Estimated by a model fitted to DFT

3C-SiC, +2 state of Ti on interstitial sites | surrogate r2SCAN | migration energy 2.25 eV
ZrO2, Ru in interstitial configuration with charge 0, monoclinic | ML-predicted r2SCAN | migration barrier 2.53 eV
HfO2 in P21/c, interstitial Au diffusion, monoclinic, charge +1 | ML-HSE06 | migration barrier 2.36 eV
zinc-blende GaSb, B_int in the -1 charge state | ML-predicted r2SCAN | activation energy for migration 0.6 eV
zinc-blende AlAs, As-site F with an adjacent As vacancy, q = +1 | ML-estimated HSE06 | rate-limiting migration barrier 2.6 eV